Estimated by a model fitted to DFT

hexagonal Hf₃Al₃C₅(0001) on a cubic BaO(100) substrate was studied in ML-r2SCAN+rVV10 (remark: this method failed a lab check: work of separation), where its work of separation W_sep equals 1.18 J m⁻².
Pm-3m HfRu(100) on F-43m AgI(100) was studied in ML-r2SCAN+rVV10 (remark: this method failed a lab check: work of separation), where its work of separation W_sep equals 2.07 J m⁻².
Fm-3m YSb(100) on R-3m Ti8C5(01-12) was studied in ML-r2SCAN+rVV10, where its work of separation W_sep equals 2.03 J m⁻².
cubic Nb₃Ge(111) on an orthorhombic FeAl₆(001) substrate was studied in ML-r2SCAN+rVV10, where its work of separation W_sep equals 3.87 J m⁻².
hexagonal Ru(101̄1) on a trigonal SrGeTeO₆(0001) substrate was studied in ML-r2SCAN+rVV10 (remark: this method failed a lab check: work of separation), where its work of separation W_sep equals 0.54 J m⁻².
orthorhombic Nb₃B₄(101) on a cubic TmAu(110) substrate was studied in ML-r2SCAN+rVV10, where its work of separation W_sep equals 3.21 J m⁻².
orthorhombic PdGe(011) on a bcc Cr(100) substrate was studied in ML-r2SCAN+rVV10, where its work of separation W_sep equals 2.64 J m⁻².
Within ML-r2SCAN+rVV10, Pnma SrNbO3(010) on P4/mmm TiAlN2(001) [rock salt (100)] is found to have a work of separation W_sep of 3.97 J m⁻².
Pm-3m TaIr3(100) on C2/m NbAs2(10-1) was studied in ML-r2SCAN+rVV10, where its work of separation W_sep equals 3.22 J m⁻².
Within ML-r2SCAN+rVV10, hexagonal WS₂(0001) on an orthorhombic SrCaSi(001) substrate is found to have a work of separation W_sep of 0.75 J m⁻².
Within ML-r2SCAN+rVV10, L12 CuAu₃(100) on a hexagonal NbN(101̄0) substrate is found to have a work of separation W_sep of 2.19 J m⁻².
Within ML-r2SCAN+rVV10, orthorhombic Cr₃C₂(001) on a SiC(100) [F4̄3m] substrate (remark: this method failed a lab check: work of separation) is found to have a work of separation W_sep of 5.37 J m⁻².
Within ML-r2SCAN+rVV10, trigonal MgBe₂N₂(0001) on a rhombohedral B₆As(011̄2) substrate is found to have a work of separation W_sep of 2.14 J m⁻².
Within ML-r2SCAN+rVV10, hexagonal SrCuAs(101̄0) on a brownmillerite Ba₂In₂O₅(100) substrate is found to have a work of separation W_sep of 1.69 J m⁻².
Within ML-r2SCAN+rVV10, β-Mo₂N(101) on an orthorhombic Cu₃Ge(100) substrate is found to have a work of separation W_sep of 3.86 J m⁻².
Within ML-r2SCAN+rVV10, fluorite-type PrH₂(110) on a cubic SrTiO₃(110) substrate (remark: this method failed a lab check: work of separation) is found to have a work of separation W_sep of 2.01 J m⁻².
cubic GeTe(100) on a cubic InSb(100) substrate was studied in ML-r2SCAN+rVV10, where its work of separation W_sep equals 0.52 J m⁻².
Within ML-r2SCAN+rVV10, antiperovskite Na₃OCl(100) on a cubic ScAuSn(110) substrate is found to have a work of separation W_sep of 1.55 J m⁻².
Within ML-r2SCAN+rVV10, Cmce CoGe2(110) on Pm-3m HoHg(100) is found to have a work of separation W_sep of 3.27 J m⁻².
Within ML-r2SCAN+rVV10, hexagonal TiB₂(101̄1) on a cubic Cs₂GeF₆(111) substrate (remark: this method failed a lab check: work of separation) is found to have a work of separation W_sep of 0.62 J m⁻².
tetragonal CsN₃(112) on a TiO₂(100) [P4₂/mnm] substrate was studied in ML-r2SCAN+rVV10, where its work of separation W_sep equals 0.56 J m⁻².
Within ML-r2SCAN+rVV10, TaN(112̄0) [P6̄2m] on a 1:2 ordered perovskite Ba₃MgNb₂O₉(011̄1) substrate (remark: this method failed a lab check: work of separation) is found to have a work of separation W_sep of 1.83 J m⁻².
β′-TaRu(110) on a tetragonal CaHCl(001) substrate was studied in ML-r2SCAN+rVV10 (remark: this method failed a lab check: work of separation), where its work of separation W_sep equals 0.51 J m⁻².
Within ML-r2SCAN+rVV10, the La(111)–MoC(101̄0) (tungsten carbide type) interface (remark: this method has passed no lab check, and failed one on pairs that react) is found to have a work of separation W_sep of 3.68 J m⁻².
trigonal Sc₂C(101̄0) on a cementite-type Cr₃C(010) substrate was studied in ML-r2SCAN+rVV10, where its work of separation W_sep equals 3.66 J m⁻².
B2 PrMg(100) on a cubic PtSn₂(110) substrate was studied in ML-r2SCAN+rVV10, where its work of separation W_sep equals 2.4 J m⁻².
B2 VTc(100) on a cubic TbHg(110) substrate was studied in ML-r2SCAN+rVV10, where its work of separation W_sep equals 3.32 J m⁻².
Within ML-r2SCAN+rVV10, tetragonal W₂B(001) on a L12 ThRh₃(100) substrate is found to have a work of separation W_sep of 6.63 J m⁻².
Within ML-r2SCAN+rVV10, orthorhombic Fe₃C(010) on a cubic SrTl(110) substrate is found to have a work of separation W_sep of 1.99 J m⁻².
P4/mmm TiAl(001) on Fd-3m YNi2(100) was studied in ML-r2SCAN+rVV10, where its work of separation W_sep equals 3.72 J m⁻².
Within ML-r2SCAN+rVV10, Fm-3m YH2(111) on R-3m Sr3V2O8(0001) (remark: this method failed a lab check: work of separation) is found to have a work of separation W_sep of 0.57 J m⁻².
Within ML-r2SCAN+rVV10, rhombohedral LaCuO₂(011̄2) on a tetragonal AlInAs₂(001) [zincblende (100)] substrate is found to have a work of separation W_sep of 0.9 J m⁻².